{"compound": "Mo3S4 on Si(001), with segregated Y", "method": "ML-DFT (r2SCAN)", "interface energy [J/m²]": 0.36}
{"compound": "AgS3Sr2", "space_group": "R3, #146", "method": "ML-hybrid DFT (HSE06)", "predicted band gap [eV]": 0.00}
{"compound": "amorphous As66Ga25Ge9", "method": "ML-hybrid DFT (HSE06)", "remark": "a learned potential made the glass", "predicted gap without tail states [eV]": 1.91}
{"compound": "(10-1) A-type O5SiTm2 surface", "system": "from the bulk band edges", "method": "ML-r2SCAN+U", "remark": "4f levels left out", "ionization energy [eV]": 7.13}
{"compound": "La2Pd4PAs3", "space_group": "P-4m2", "method": "ML-DFT (r2SCAN)", "bulk modulus [GPa]": 119}
{"compound": "a-Ge0.7Sc0.3O1.85/Si stack", "method": "ML-r2SCAN with hybrid band edges", "remark": "a learned potential made the glass; this method failed a lab check", "electron barrier [eV]": 0.77}
{"compound": "a-Ti0.8N0.2O2.1/InSb stack", "method": "ML-r2SCAN with hybrid band edges", "remark": "a learned potential made the glass; this method failed a lab check", "electron barrier [eV]": 1.73}
{"compound": "B7H36P7Si6", "space_group": "R3m, #160", "method": "ML-hybrid DFT (HSE06)", "predicted band gap [eV]": 5.71}
{"compound": "(201) NiTe4Ti2 surface", "space_group": "C2/m, #12", "method": "ML-r2SCAN+rVV10", "surface energy [J/m2]": 0.45}
{"compound": "ZnCdSe (Zn fraction 0.4375)/ZnSSe (Se fraction 0.9375) interface grown on GaAs(110)", "method": "ML-HSE06 with spin–orbit coupling", "remark": "this method failed a lab check", "hole barrier from the first layer into the second [eV]": 0.24}
{"compound": "ordered Mg1.5Zn0.5Al6SnO12", "space_group": "Pmma, #51", "method": "ML-DFT (r2SCAN)", "electronic permittivity": 3.31}
{"compound": "(010) Mg3N4W surface", "space_group": "Pm, #6", "method": "ML-DFT (r2SCAN)", "ionization energy [eV]": 4.81}
{"compound": "Ca2Ge4Ir3Pd", "space_group": "P-4m2, #115", "method": "ML-DFT (r2SCAN)", "plasma frequency [eV]": 3.89}
{"compound": "a-Zn0.6Si0.4O1.02N0.25/4H-SiC stack", "method": "ML-r2SCAN with hybrid band edges", "remark": "a learned potential made the glass; this method failed a lab check", "electron barrier [eV]": -0.09}
{"compound": "In7Mg8MoSb15Te", "space_group": "P1, #1", "method": "ML-r2SCAN+rVV10", "shear modulus [GPa]": 15.1}
{"compound": "As2Pd2Sr", "space_group": "P4/mmm, #123", "method": "ML-DFT-PBEsol", "phonon-limited resistivity at 300 K [μΩ cm]": 24.8}
{"compound": "crystalline Re3Cr on amorphous HfO2 with 7 O/nm² between them", "method": "ML-DFT (r2SCAN)", "remark": "a learned potential made the glass", "unrelaxed work of separation [J/m²]": 2.17}
{"compound": "LaPd5 on 6H-SiC(0001)", "method": "ML-r2SCAN with HSE06 band edges", "remark": "this method failed a lab check", "electron barrier [eV]": 1.21}
{"compound": "Mg3ZnO4", "space_group": "Cm", "system": "Li on Zn's site", "method": "ML-r2SCAN with HSE06 band edges", "remark": "further charges may be stable", "transition level above valence band (+1/0) [eV]": 0.44}
{"compound": "Pd(111) on TaN-ended Ta2N(11−21) (ε-Fe2N structure)", "method": "ML-r2SCAN+rVV10", "remark": "this method failed a lab check", "work of separation [J/m²]": 4.59}
{"compound": "amorphous MgO-Sc2O3 (molar ratio 83.7:16.3)", "method": "ML-DFT (r2SCAN)", "remark": "a learned potential made the glass", "predicted gap with tail states [eV]": 3.63}
{"compound": "CeNbO4", "space_group": "I41/amd, #141", "method": "ML-DFT (r2SCAN)", "mean electron mass [m_e]": 1.69}
{"compound": "Cu3Au(111)/WC-ended W2C(110) interface", "method": "ML-r2SCAN+rVV10", "remark": "this method failed a lab check", "work of separation [J/m²]": 3.26}
{"compound": "AlGaN2(000-1) contacted by MgLa", "method": "ML-DFT (r2SCAN)", "interface energy [J/m²]": -0.23}
{"compound": "Au6Ti2Zr", "space_group": "C2/m, #12", "method": "ML-DFT (r2SCAN)", "plasma frequency [eV]": 2.59}
{"compound": "amorphous As49S41Sb10", "method": "ML-r2SCAN+D3", "remark": "a learned potential made the glass", "formation energy [eV/atom]": -0.01}
{"compound": "LaRhPtAl2", "space_group": "P4/nmm", "method": "ML-DFT (r2SCAN)", "plasma frequency [eV]": 3.86}
{"compound": "Co2PtSi2", "space_group": "P4/mbm", "method": "ML-DFT (r2SCAN)", "energy of formation [eV/atom]": -0.38}
{"compound": "(110) S3W surface", "space_group": "I23, #197", "method": "ML-DFT (r2SCAN)", "ionization energy [eV]": 5.59}
{"compound": "P6/mmm TaB2(0001) on R-3 La4Ti3O12(01-12)", "method": "ML-r2SCAN+rVV10 with HSE06 band edges", "remark": "this method failed a lab check", "electron barrier [eV]": 0.79}
{"compound": "GeLiPaS8Sn3", "space_group": "Imma, #74", "method": "ML-r2SCAN and r2SCAN+rVV10", "electronic permittivity": 10.7}
{"compound": "N2NiO6", "space_group": "C2/c, #15", "method": "ML-r2SCAN+U", "hole mass [m_e]": 5.4}